# A fitted model's guesses for known or invented materials

## largely disordered Os3Ca on amorphous HfO2 with 4.5 O/nm² between them
ML-r2SCAN results
remark: a learned potential made the glass; this method failed a lab check
effective gate work function φ_m,eff: 4.04 eV

## Pb3Ta on amorphous HfSiO4
ML-r2SCAN results
remark: a learned potential made the glass; this method failed a lab check
effective gate work function φ_m,eff: 4.29 eV